Source of all values: a machine-learned model estimating the named method's output, not calculations or measurements. Some random noise has been added.

According to estimated r2SCAN+rVV10, the film-substrate work of separation (including relaxation, with the impurity remaining on the surface where it is more stable) for polar orthorhombic hafnia-type ZrO2(210) coated with Mo(110), with a sheet density of 7.8e14 Cl atoms per cm² at the boundary (remark: this method failed a lab check: a work of adhesion's change between two substrates) equals about 0.60 J/m².
For a layer of Ag(001) on a substrate of HfO2(210) (polar orthorhombic hafnia structure) with Al at a dose of 7.0e14 cm^-2 sandwiched between them (remark: not checked against measurements), estimated r2SCAN gives the work of separation as 1.61 J/m².
The impurity-modified work of separation for the Cu(111)/Al2O3(0001) (corundum structure) junction incorporating 8.9e14 atoms/cm² of H (remark: this method failed a lab check: a work of adhesion's change between two substrates), according to estimated r2SCAN+rVV10, is about 0.7 J/m².
The relaxed separation work that estimated r2SCAN assigns to Al(111) in contact with rock salt-type LiF(001) across an interface containing 8.1 atoms/nm² of C (remark: not checked against measurements) is 0.5 J/m2.
Estimated r2SCAN predicts the relaxed work of adhesion for the Ag(111)/spinel-type MgAl2O4(001) interface after the addition of Zr at a dose of 2.3e14 cm^-2 (remark: not checked against measurements) to be 0.80 J/m².
Note that the estimated r2SCAN+rVV10 work of adhesion (energy per area to part the interface into relaxed surfaces, leaving the impurity where the energy is lower) for the Pt(111)/SnO2(110) (rutile structure) junction incorporating 3.1e14 atoms/cm² of H (remark: this method failed a lab check: a work of adhesion's change between two substrates) is 1.3 J/m².
Estimated r2SCAN puts the relaxed interfacial work of separation for Ag(111) bonded to pseudobrookite-type Ta3N5(110) with 4.4 atoms/nm² of S in between (remark: not checked against measurements) at 0.3 J/m2.
Based on estimated r2SCAN, the relaxed separation work for Ni(111) on α-silicon nitride-type Si3N4(0001) with H at a coverage of 3/4 ML where the two meet (remark: not checked against measurements) is estimated at about 1.10 J/m².
